Values estimated by a neural network for known or invented materials (not first-principles results):

- SrNi3S3 (P63/m): ML-QSGW predicted Eg 0.97 eV
- MgHgS2 (P3m1): ML-hybrid DFT (HSE06) predicted Eg 1.76 eV